α-Al, dilute Bi impurity
functional: ML-r2SCAN meta-GGA
heat of solution ΔH_sol from the pure element: 1.92 eV

tetragonal Sn4K2TeCl8 (I4/m)
functional: ML-HSEsol
remark: without LO-TO splitting
highest-frequency Γ mode without LO–TO splitting: 249 1/cm

monoclinic Cd(C4H3O2N2)Cl·H2O (P21/c), (010) slab
functional: ML-r²SCAN+rVV10
IP: 7.01 eV

monoclinic CePO4Cl (C2/m)
functional: ML-HSE06 hybrid DFT
estimated energy band gap: 2.23 eV

monoclinic Be3MgSe3S (Pm)
functional: ML-HSE06 hybrid DFT
estimated energy band gap: 4.01 eV

BaNi2N2 (R3), (01-12) surface
functional: ML-r2SCAN meta-GGA
E_vac − EF: 2.62 eV

amorphous bismuth-silicon-tellurium-selenium (45 at.% Bi, 16 at.% Si, 13 at.% Te and 26 at.% Se)
functional: ML-r²SCAN with HSE06's shift
remark: a learned potential made the glass; this method failed a lab check
estimated Tauc optical gap: 0.83 eV

tetragonal Fe2Ba2OSe2F2 (I4/mmm)
functional: ML-r2SCAN meta-GGA
remark: without LO-TO splitting
highest-frequency Γ mode without LO–TO splitting: 366 1/cm

a-Sc12.1Al10.8Hf10.8Sr9.5O39.8N17.1
functional: ML-r²SCAN+rVV10
remark: a learned potential made the glass
ΔEf: -2.89 eV per atom

monoclinic IrRhHf2As2 (Pm), Ge atom occupying an As lattice site, under the most favorable growth conditions for the defect
functional: ML-r²SCAN with HSE06 band edges
remark: further charges may be stable
E_form (EF at midgap): 0.10 eV

P6/mmm TaB2 (10-11)/F-43m BeS (111)B stack
functional: ML-r²SCAN+rVV10 with HSE06 band edges
remark: this method failed a lab check
n-SBH: 1.84 eV

tetragonal Sn4Cu3NiK2 (P-4m2)
functional: ML-r2SCAN meta-GGA
estimated energy band gap: 0.00 eV

Zr6MnPd5 (Immm)
functional: ML-r2SCAN meta-GGA
ΔEf: -0.50 eV per atom

monoclinic AlY3CsF13 (P21)
functional: ML-r2SCAN meta-GGA
bulk modulus B0: 60 GPa

trigonal AlCo8Zr3 (P3m1)
functional: ML-r2SCAN meta-GGA
ωp: 2.28 eV

Y2Pt9Ga (P4/mmm)
functional: ML-r2SCAN meta-GGA
bulk modulus B0: 201 GPa